* CoOsRh2 in P4/mmm: ML-DFT-r2SCAN root-mean-square Fermi velocity 4.44 ×10⁵ m/s